{"compound": "MgZn₃Sn₃", "space_group": "C2/c, monoclinic", "method": "ML-PBEsol", "resistivity ρ at 300 K [μΩ·cm]": 23.9}
{"compound": "Zr₃Mn₂Zn", "space_group": "P3m1, trigonal", "method": "ML-r²SCAN", "resistivity ρ at 300 K [μΩ·cm]": 119}
{"compound": "ScNiAl", "space_group": "Pnma", "method": "ML-r²SCAN", "resistivity ρ at 300 K [μΩ·cm]": 31.9}
{"compound": "DyNiCuSi₂", "space_group": "I-4m2, tetragonal", "method": "ML-r²SCAN", "resistivity ρ at 300 K [μΩ·cm]": 10.3}
{"compound": "HfMgY", "space_group": "Cmcm, orthorhombic", "method": "ML-r²SCAN", "resistivity ρ at 300 K [μΩ·cm]": 53}
{"compound": "Hf2MnIr4Ru4", "space_group": "P4/mmm", "method": "ML-PBEsol", "resistivity ρ at 300 K [μΩ·cm]": 21.4}
{"compound": "ScGe₂BiPd₆Ru", "space_group": "Pm-3, cubic", "method": "ML-r²SCAN", "resistivity ρ at 300 K [μΩ·cm]": 47}
{"compound": "Ti₃Ag₂", "space_group": "I4/mmm, tetragonal", "method": "ML-r²SCAN", "resistivity ρ at 300 K [μΩ·cm]": 36.8}
{"compound": "TiV4Ga2B3", "space_group": "R-3m", "method": "ML-r²SCAN", "resistivity ρ at 300 K [μΩ·cm]": 29.5}
{"compound": "Sr₂PdZn₆", "space_group": "I-43m, cubic", "method": "ML-PBEsol", "resistivity ρ at 300 K [μΩ·cm]": 36.1}
{"compound": "ordered TlSe₀.₂₅S₀.₇₅", "space_group": "Cmmm, orthorhombic", "method": "ML-r²SCAN", "resistivity ρ at 300 K [μΩ·cm]": 55}
{"compound": "NbAl₂", "space_group": "I4₁/amd, tetragonal", "method": "ML-r²SCAN", "resistivity ρ at 300 K [μΩ·cm]": 20.9}